Calculated results with some random noise added

- monoclinic HfO₂, lutetium–strontium complex (LuHf–SrHf): approximate HSE E_bind for Fermi energy at the conduction band edge (energy cost of separating the pair) -0.31 eV
- monoclinic ZrO₂ in P2₁/c, carbon–carbon complex (CO–CO): approximate HSE (remark: a level of C_O–C_O may be missing) charge-state transition level (+1/0) referenced to the VBM 3.6 eV